At the ML-r²SCAN+U level, FeAsO4 (Pnma) (remark: without LO-TO splitting) shows a highest Γ-point phonon frequency of 932 cm-1.
At the ML-r²SCAN level, Ca$_5$(BO$_3$)$_3$F (No. 62) (remark: without LO-TO splitting) shows a highest Γ-point phonon frequency of 1363 cm-1.
At the ML-r²SCANh level, Zn$_2$TeSe (No. 122) (remark: without LO-TO splitting) shows a highest Γ-point phonon frequency of 214 cm-1.
At the ML-r²SCAN+U level, Na$_5$Mn$_2$AlF$_{12}$ (No. 14) (remark: without LO-TO splitting) shows a highest Γ-point phonon frequency of 613 cm-1.
At the ML-r²SCAN level, Rb3LaTeF11 (I-42m) (remark: without LO-TO splitting) shows a highest Γ-point phonon frequency of 513 cm-1.
At the ML-r²SCAN+rVV10 level, BaTl$_2$Te$_2$Se$_2$ (No. 1) (remark: without LO-TO splitting) shows a highest Γ-point phonon frequency of 191 cm-1.
At the ML-r²SCAN+U level, Mn2CdP2H4CO12 (C2/m) (remark: without LO-TO splitting) shows a highest Γ-point phonon frequency of 3548 cm-1.
At the ML-r²SCAN+rVV10 level, RhTe$_6$Br$_3$ (No. 167) (remark: without LO-TO splitting) shows a highest Γ-point phonon frequency of 204 cm-1.
At the ML-r²SCAN level, La$_2$InSbO$_7$ (No. 74) (remark: without LO-TO splitting) shows a highest Γ-point phonon frequency of 721 cm-1.
According to ML-r²SCANh, BaTe$_3$ (No. 113) (remark: without LO-TO splitting) has a highest Γ-point phonon frequency of 171 cm-1.
According to ML-PBE0, Yb7YErAl7O24 (P-1) (remark: without LO-TO splitting) has a highest Γ-point phonon frequency of 764 cm-1.
According to ML-r²SCAN, CaCdB$_2$O$_5$ (No. 161) (remark: without LO-TO splitting) has a highest Γ-point phonon frequency of 1380 cm-1.
According to ML-r²SCAN, Ce$_6$HoO$_{12}$ (No. 148) (remark: without LO-TO splitting) has a highest Γ-point phonon frequency of 570 cm-1.
At the ML-r²SCAN level, Mg2Rh3O8 (C2/m) (remark: without LO-TO splitting) shows a highest Γ-point phonon frequency of 661 cm-1.
According to ML-r²SCAN+U, BaRa$_2$Ir$_3$O$_3$F$_{12}$ (No. 9) (remark: without LO-TO splitting) has a highest Γ-point phonon frequency of 813 cm-1.
At the ML-r²SCAN+rVV10 level, YBiSeS$_2$ (No. 160) (remark: without LO-TO splitting) shows a highest Γ-point phonon frequency of 273 cm-1.